Machine-learning estimates, not calculations

{"compound": "beta-Si3N4", "space_group": "P63/m", "system": "Ge on Si's site next to Sb on Si's site", "method": "ML-predicted HSE06 hybrid DFT", "Eb (positive = bound) for (Ge_Si-Sb_Si)• from Ge_Si× + Sb_Si• [eV]": -0.04}
{"compound": "zinc-blende GaAs", "space_group": "F-43m", "system": "C on Ga's site next to interstitial N", "method": "ML-HSE06 hybrid DFT", "Eb (positive = bound) for (C_Ga-N_i)•• from C_Ga• + N_i• [eV]": 0.85}
{"compound": "Cu2O", "space_group": "Pn-3m", "system": "Ge on Cu's site next to Si on Cu's site", "method": "ML-predicted HSE06 hybrid DFT", "Eb (positive = bound) for (Ge_Cu-Si_Cu)• from Ge_Cu• + Si_Cu× [eV]": 0.17}
{"compound": "h-BN", "space_group": "P6_3/mmc", "system": "defect pair of vanadium in an interstitial position and P replacing B", "method": "ML-estimated HSE06 hybrid DFT", "Eb (positive = bound) for neutral pair from neutral constituents [eV]": 3.15}
{"compound": "baddeleyite (O2Zr)", "system": "defect pair of Mn in an interstitial position and Li in an interstitial position", "method": "ML-HSE06 hybrid DFT", "Eb (positive = bound) for (Li_i-Mn_i)•• from Li_i• + Mn_i• [eV]": 0.03}
{"compound": "wurtzite GaN", "space_group": "P6_3mc", "system": "defect pair of Fe in an interstitial position and Al replacing Ga", "method": "ML-estimated HSE06 hybrid DFT", "Eb (positive = bound) for (Al_Ga-Fe_i)•• from Al_Ga× + Fe_i•• [eV]": 0.04}
{"compound": "alpha-Al2O3", "space_group": "R-3c", "system": "defect pair of Cr in an interstitial position and Zr replacing Al", "method": "surrogate HSE06 hybrid DFT", "Eb (positive = bound) for (Zr_Al-Cr_i)••• from Zr_Al• + Cr_i•• [eV]": -0.65}
{"compound": "rutile O2Sn", "system": "defect pair of Li replacing Sn and Hf replacing Sn", "method": "ML-HSE06 hybrid DFT", "Eb (positive = bound) for (Hf_Sn-Li_Sn)× from Hf_Sn× + Li_Sn× [eV]": 0.75}